Machine-learning estimates for real and hypothetical materials.

When LaNiF5 (space group Immm) is calculated with ML-HSE06, the predicted E_gap is 6.27 eV.
We ran ML-HSE06 on Pb4EuSb3O13 (space group Cm) and found that its predicted E_gap is 2.29 eV.